# Surrogate-model predictions for possibly hypothetical materials (not simulated directly)

amorphous SiO2/HfO2 stack with an oxide layer whose cations are 75% samarium and 25% tin | ML-r2SCAN (remark: a learned potential made the glass; this method failed a lab check; the HfO2 is largely crystalline) | ΔVT -0.395 V
HfRhAg3O5 (P31m, trigonal) | ML-r2SCAN (remark: without LO-TO splitting) | highest phonon wavenumber at q = 0 (without LO–TO splitting) 674 cm^-1
Pt2NaS3 (Cmce, orthorhombic) | ML-r2SCAN | bulk modulus 42.9 GPa
HfAl2Se5 (C2/m, monoclinic), evaluated at temperature T = 300 K | ML-r2SCAN+rVV10 | lattice thermal conductivity κ_pure of isotopically pure material 3.9 W/m-K
MoNbBa4KO12 (C2, monoclinic) | ML-G0W0 with spin-orbit coupling | predicted E_gap 4.48 eV
MgCdIn2 (I4/mmm), (001) surface | an ML model of the study of adsorption in HSE06+D4 (starting from r2SCAN's structures) | HSE06-D4 Ead of H 0.38 eV
rhombohedral RbLaO2(0001)/rhombohedral Al2O3(0001) junction | ML-r2SCAN+rVV10 (remark: this method failed a lab check) | interfacial work of separation 0.97 J m-2
iridium (Fm-3m, cubic), dilute Ru solute | ML-r2SCAN | heat of solution with respect to the pure elemental solute -0.16 eV
Ti24CsO6N21 (P-31m, trigonal) | ML-r2SCAN | Drude plasma energy ħΩ_p 2.93 eV
InxAl1−xAs (x = 0.5)/AlxGa1−xAs (x = 0.3125) interface, coherently strained to (110)-oriented GaAs | ML-HSE06+SOC (remark: this method failed a lab check) | Ec(second layer) - Ec(first layer) 0.24 eV
Ti7C6Te (P6_3/mmc, hexagonal) | ML-r2SCAN | G-modulus 144 GPa
LiCu3Pd3F9 (Im-3) | ML-r2SCAN | bulk modulus 84 GPa